Rough figures, taken from calculations and perturbed at random.

The approximate HSE06 value of the charge-state transition level (+2/0) under the CBM for the (La_Sr–Al_Ti) defect complex in antiferrodistortive strontium titanium oxide (remark: sensitive to the host's soft mode; the perfect host can distort, which the reference lacks) is 2.93 eV.
The predicted unrelaxed interfacial cleavage energy for monolayer SnSe on TaN(110) (remark: the sheet didn't stay whole), using approximate r2SCAN+rVV10, is 3.62 J m⁻².
When C for Si in the film (site 12, with 8 Ti and 1 Si as neighbours) at a contact of amorphous Ti0.50Si0.50 on Si, sample 18 is treated with approximate HSE06 (VASP, unrelaxed), the change in electron Schottky barrier height is about -0.09 eV.
Method: approximate r2SCAN; property: E_seg per defect; structure: a Σ5 (100) twist grain boundary in Cu (structure 2) with a vacancy at the tight site in a 3-fold supercell; value: -0.8 eV.
Density functional theory with approximate HSE06 + spin-orbit coupling puts the ΔE_seg (bulk reference) for Si-site S at the junction of amorphous Ti₀.₅₀(Si,Ge)0.50 with Si₀.₅Ge₀.₅ (sample no. 11, layer 1, site no. 1, local environment: 2 Ge, 2 Si) at about -1.66 eV.
In the approximate r2SCAN with HSE06 band edges description of YC2 on ZnS(110) (remark: this method failed its lab check), the Schottky barrier Φp is about 2.1 eV.
The predicted CBM of the second layer relative to the first layer for InₓAl₁₋ₓAs (x = 0.6875)/GaSb, coherently strained to (110)-oriented InAs, using approximate HSE06 + spin-orbit coupling, is 0.7 eV.
In the approximate r2SCAN+rVV10 with HSE06 band edges description of Mo0.75W0.25Te2 on MoSeS, the CBM of the top layer relative to the bottom layer is about 0.61 eV.
